Throughout this document, values are a machine-learned model's estimates of what the named functional would produce, not calculations or measurements. Some random noise has been added.

In the estimated r2SCAN description of the H_i defect at an interface site in the a-Ba0.8La0.2O1.1/Si(001) stack (remark: an idealized interface; a learned potential made the glass), the segregation energy (energy change on moving the dopant from inside the semiconductor to its most stable interface site) is -0.8 eV.
The estimated r2SCAN value of the interface segregation energy (referenced to the dopant inside the semiconductor, negative if the best interface site attracts it) for an interstitial nitrogen atom at an interface site in the Pt3Si/Ge(001) stack (remark: an idealized interface) is about -1.97 eV.
The estimated HSE06 functional places the complex binding energy (positive = bound) for neutral pair from neutral constituents for the Se(O)–Niᵢ center in cassiterite (tin(IV) oxide) at about 0.8 eV.
For diamond cubic elemental silicon (Fd-3m, #227) containing an interstitial hafnium atom attached to the vacancy-dopant cluster BeV, estimated HSE06 gives the neutral-interstitial binding energy as about 3.6 eV.
For an aluminum–nitrogen defect pair (Al_Ge–N_Ge) in zinc-blende Si₀.₅Ge₀.₅ (F-43m, No. 216, ordered alloy phase), the binding energy of the complex (positive means attraction) for neutral pair from neutral constituents expected from estimated HSE06 is 1.42 eV.
For the binding energy Eb (energy cost of separating the pair) for neutral pair from neutral constituents for the S(i)–Ta(i) complex in diamond cubic silicon, the estimated HSE06 value is 0.8 eV.
Using estimated r2SCAN, we find that the segregation energy (final minus initial energy as the dopant leaves the semiconductor interior for the best interface site) for the tellurium-on-Si substitution at the TiB/Si(110) interface (remark: an idealized interface) is -1.7 eV.
Checked the estimated HSE06 E_bind (neutral defects, positive = bound) for the S_Si-Co_i associate in elemental silicon (Si) and got 1.1 eV.
Q: What is the estimated r2SCAN solute segregation energy (energy with the dopant at its preferred interface site less that with it in the semiconductor) for an extra gold atom between lattice sites at the buried interface of HfIr3-covered SiGe(110) (remark: an idealized interface)? A: about -1.8 eV.
The predicted segregation energy (energy change on moving the dopant from inside the semiconductor to its most stable interface site) for HfRh on Si(111) with the Sc_i defect at the interface (remark: an idealized interface), using estimated r2SCAN, is -3.0 eV.
We consider tungsten at an interstitial site next to lanthanum substituting for silicon in zinc-blende GeSi (F-43m, an ordered alloy), for which the estimated HSE06 binding energy (neutral defects, > 0 is attractive) is about 2.1 eV.
In the estimated r²SCAN+rVV10 description of a film of NiAl(110) on Ti2N(110) with an amount of hydrogen equivalent to 1/2 ML at the interface (remark: this method has passed no lab check, and failed one on pairs that react), the work of separation is about 1.5 J m⁻².
Applied to the YGe/SiGe(001) interface with interstitial tungsten (remark: an idealized interface), estimated r2SCAN gives the segregation energy per dopant atom as -1.87 eV.
Evaluating the binding energy of the added interstitial for the defect in diamond cubic silicon (Fd-3m, cubic) made by adding a single manganese interstitial to a complex of one vacancy and three Bi on adjoining lattice sites (remark: all defects neutral) with estimated HSE06 gives 1.4 eV.
